Machine-learning estimates, not calculations

Formula & Case & Theory & Binding energy ((S_Si-Zr_Si)^1- formed from S_Si^0 + Zr_Si^1-, energy cost of separating the pair) [eV] \\
\hline
4H-silicon carbide & complex formed by Si-site S and Si-site Zr & ML-estimated HSE06 & 0.8 \\